Estimates from a network trained on simulations for known or invented materials (not calculations)

With ML-r2SCAN+U, we obtain for LiNiAuO4 (No. 74) an effective hole mass of 2.38 mₑ.